Na$_{4}$CaSi$_{2}$Se$_{6}$ (C2, monoclinic)
functional: ML-r2SCAN+rVV10
hole effective mass: 2.30 m_0

K$_{6}$BaNa$_{6}$Si$_{2}$Se$_{3}$S$_{14}$ (Cc, monoclinic)
functional: ML-DFT (r2SCAN)
hole effective mass: 8.1 m_0

Ba$_{3}$Mn$_{2}$PbO$_{9}$ (R$\bar{3}$m, rhombohedral)
functional: ML-r2SCAN+U
hole effective mass: 3.8 m_0

Ra$_{2}$NdNpO$_{6}$ (Fm$\bar{3}$m, cubic)
functional: ML-DFT (r2SCAN)
hole effective mass: 7.0 m_0

NdYTaNbO$_{8}$ (P2$_{1}$/c, monoclinic)
functional: ML-DFT (r2SCAN)
hole effective mass: 3.8 m_0

potassium diiodoaurate (C2/m, monoclinic)
functional: ML-r2SCAN+rVV10
hole effective mass: 1.29 m_0

CsAgPbF6 (P42nm)
functional: ML-DFT (r2SCAN)
hole effective mass: 4.7 m_0

Cs$_{2}$TcOBr$_{5}$ (Pnma, orthorhombic)
functional: ML-r2SCAN+rVV10
hole effective mass: 9.2 m_0

Cs2TcH9 (P-62m)
functional: ML-DFT (r2SCAN)
hole effective mass: 11.8 m_0

Cu$_{2}$InBSe$_{4}$ (I$\bar{4}$, tetragonal)
functional: ML-r2SCAN, averaged at 300 K, over all directions
avg. m$_{h}$*: 0.91 m_0

Li$_{2}$V(PO$_{4}$)F$_{2}$ (Pna2$_{1}$, orthorhombic)
functional: ML-r2SCAN+U
hole effective mass: 7.9 m_0

Sc2V2Ag2Te3P4S12 (P-1)
functional: ML-r2SCAN+rVV10
hole effective mass: 5.5 m_0

RbTlSiSe$_{3}$ (C2/m, monoclinic)
functional: ML-r2SCAN+rVV10, averaged at 300 K
avg. m$_{h}$*: 1.19 m_0

CaLa$_{2}$Te$_{4}$ (I$\bar{4}$2d, tetragonal)
functional: ML-r2SCAN+rVV10
hole effective mass: 0.66 m_0

Rb3Na2Be5P5 (P2/m)
functional: ML-r2SCAN+rVV10
hole effective mass: 0.69 m_0

C$_{10}$H$_{8}$N$_{2}$O$_{8}$ (P2$_{1}$/c, monoclinic)
functional: ML-r2SCAN+rVV10
hole effective mass: 7.4 m_0